Surrogate-model predictions

ML-estimated r2SCAN+rVV10 predicts that Zr₂InN (0001) on AlO₂H (100) (remark: this method failed a lab check: work of separation) has an ideal work of separation (W_sep) of 0.8 J/m^2.
ML-estimated r2SCAN+rVV10 predicts that Mg (101̄0) on TaIr₃ (111) has an ideal work of separation (W_sep) of 3.1 J/m^2.
ML-estimated r2SCAN+rVV10 gives SrHfO₃ (001) on LiAlSi (110) an ideal work of separation (W_sep) of 1.9 J/m^2.
ML-estimated r2SCAN+rVV10 predicts that InTe (100) on CrCl₃ (0001) (remark: this method failed a lab check: work of separation) has an ideal work of separation (W_sep) of 0.2 J/m^2.
ML-estimated r2SCAN+rVV10 gives Na (110) on LiTl (110) an ideal work of separation (W_sep) of 0.8 J/m^2.
ML-estimated r2SCAN+rVV10 predicts that MgCu₂ (110) on Ti₃InN (110) has an ideal work of separation (W_sep) of 3.6 J/m^2.
ML-estimated r2SCAN+rVV10 predicts that cubic HfO₂ (110) on CsAu (110) has an ideal work of separation (W_sep) of 0.7 J/m^2.
ML-estimated r2SCAN+rVV10 predicts that NbSe₂ (0001) on BaZrO₃ (100) (remark: this method failed a lab check: work of separation) has an ideal work of separation (W_sep) of 0.6 J/m^2.
ML-estimated r2SCAN+rVV10 predicts that Os (101̄1) on CsICl₂ (101̄1) (remark: this method failed a lab check: work of separation) has an ideal work of separation (W_sep) of 1.8 J/m^2.
ML-estimated r2SCAN+rVV10 predicts that TiSi₂ (010) [Cmcm] on NaTmS₂ (101̄4) (remark: this method failed a lab check: work of separation) has an ideal work of separation (W_sep) of 1.4 J/m^2.
ML-estimated r2SCAN+rVV10 gives PtSn (101̄1) on TiRu (111) an ideal work of separation (W_sep) of 3.9 J/m^2.
ML-estimated r2SCAN+rVV10 gives HoTe (100) on Ta₂Se (001) an ideal work of separation (W_sep) of 0.6 J/m^2.